ML-r²SCAN predicts that Mn in dilute solid solution in W in Im-3m, cubic has an enthalpy of dissolution of the solute from its elemental form of 0.6 eV.
ML-r2SCAN+rVV10 with HSE06 band edges predicts that a Co-for-Mg substitution in CdMgTe2 in P-4m2, tetragonal (remark: further charges may be stable) has an ε(0/-1) − E_v of 2.0 eV.
ML-r2SCAN+rVV10 gives amorphous Al55Hf45 oxynitride with 18% N (remark: a learned potential made the glass) a density ρ of 6.6 g/cm^3.
ML-r²SCAN gives the (0001) surface of SrICl in P-3m1 an ionization potential of 7.3 eV.
ML-r2SCAN+rVV10 gives GdLiNaICl4 in I41/a, tetragonal a formation energy of -2.2 eV per atom.
ML-r2SCAN with HSE06's shift gives a-TiGeYOx (Ti:Ge:Y = 55:26:19) (remark: a learned potential made the glass; this method failed a lab check) an estimated Tauc band gap of 4.3 eV.
ML-r²SCAN gives HfGeO4(101) in I41/amd, tetragonal an energy of carbon adsorption with the regularized-restored SCAN (r²SCAN) functional of 4.7 eV.
ML-r²SCAN gives a neutral Zr vacancy in ZrSe2O8 in Pnma, orthorhombic (Zr-rich) a ΔE_f of 16.0 eV.
ML-HSE06 gives SrCaSiTiO6 in F-43m, cubic an optical dielectric constant of 4.3.
ML-r²SCAN gives In3C4S3 in P21/c, monoclinic a plasma frequency ω_p of 2.4 eV.
ML-r²SCAN predicts that NiGa2SiN4 in Cmc21 has a G of 101 GPa.
ML-r2SCAN+rVV10 predicts that Ga2Ag3P3(102) in P-4, tetragonal has a surface energy per unit area of 0.8 J m-2.